ML-r²SCAN gives Ti2Ni9Cu in C2221 a Drude plasma frequency of 3.0 eV.
ML-r²SCAN+rVV10 gives Cs₈Np₆Pa₂MoSe₂₇ in Im-3m, no. 229 a Drude plasma frequency of 0.9 eV.
ML-r²SCAN+rVV10, from the Fermi surface predicts that Zr₄CuSb₄Se₄S₆ in R-3, no. 148 has an average plasma frequency of 2.1 eV.
ML-r²SCAN gives UHf₅ in P4₂/mcm, no. 132 a Drude plasma frequency of 3.3 eV.
ML-r²SCAN gives Sc₃RuCu in Cmcm, no. 63 a Drude plasma frequency of 3.0 eV.
ML-r²SCAN+rVV10, from the Fermi surface gives Y₂C₂Te in Cmcm, no. 63 an average plasma frequency of 2.6 eV.
ML-r²SCAN predicts that MgPt6Bi in P4/mmm has a Drude plasma frequency of 3.0 eV.
ML-r²SCAN predicts that V₂PdRh₃ in P-6m2, no. 187 has a Drude plasma frequency of 3.8 eV.
ML-r²SCAN+U+rVV10 predicts that KMn5Br12 in C2/m has a Drude plasma frequency of 0.7 eV.
ML-r²SCAN gives Hf₄CuGaC₂ in R-3m, no. 166 a Drude plasma frequency of 3.6 eV.
ML-r²SCAN+rVV10 gives palladium diantimonide (PdSb₂) in Pnma, no. 62 a Drude plasma frequency of 3.5 eV.
ML-r²SCAN gives ordered EuAl₀.₄In₀.₆Sb₂ in P2, no. 3 a plasma energy ħω_p (r2SCAN) of 1.2 eV.
ML-r²SCAN+rVV10 gives BaNbAs in P4/nmm, no. 129 a Drude plasma frequency of 2.3 eV.
ML-r²SCAN predicts that MgNbSi₄ in F-43m, no. 216 has a Drude plasma frequency of 4.2 eV.
ML-r²SCAN gives Sc₂AlFe₆Mo₅ in Cmcm, no. 63 a Drude plasma frequency of 1.9 eV.
ML-r²SCAN gives LaZn₁₄Cu₂Pd₃ in P-6m2, no. 187 a Drude plasma frequency of 4.8 eV.
ML-r²SCAN gives Ho₂CoC₄ in Ibam, no. 72 a Drude plasma frequency of 1.9 eV.
ML-r²SCAN predicts that Nb₂V₁₀Tc₉W₃ in Cmmm, no. 65 has a Drude plasma frequency of 5.2 eV.
ML-r²SCAN gives HfNiPd₂ in P4/mmm, no. 123 a plasma energy ħω_p (r2SCAN) of 2.5 eV.
ML-r²SCAN predicts that MnCo₃Ga₄ in Im-3m, no. 229 has a Drude plasma frequency of 4.1 eV.
ML-r²SCAN predicts that Mn2Fe5O2N6 in R3m has a Drude plasma frequency of 1.3 eV.
ML-r²SCAN gives Hf3In16WO20 in I4/mcm a Drude plasma frequency of 1.3 eV.
ML-r²SCAN gives Pd₄Pt₅Cu in P4/mmm, no. 123 a Drude plasma frequency of 6.3 eV.
ML-r²SCAN predicts that Sc₂GePdPt in Immm, no. 71 has a Drude plasma frequency of 3.3 eV.
ML-r²SCAN+rVV10, from the Fermi surface gives Dy6CoGe15Te11 in Pmmm an average plasma frequency of 2.6 eV.
ML-r²SCAN gives Ti₅VRh₄ in P4/mmm, no. 123 a Drude plasma frequency of 3.5 eV.
ML-r²SCAN predicts that Hf₂Pd₉Te in P4/mmm, no. 123 has a Drude plasma frequency of 2.7 eV.
ML-r²SCAN gives La₆ZnGe₂ in R-3m, no. 166 a Drude plasma frequency of 2.1 eV.
ML-r²SCAN+rVV10 predicts that SnBiP in C2/m has a Drude plasma frequency of 6.0 eV.
ML-r²SCAN gives Sr₄Mg₃In in R-3m, no. 166 a Drude plasma frequency of 3.8 eV.
ML-r²SCAN predicts that HfNbCuWAu₄ in Pm-3m, no. 221 has a Drude plasma frequency of 5.1 eV.
ML-r²SCAN gives TaMnAl3Pt11 in Cmme a Drude plasma frequency of 3.0 eV.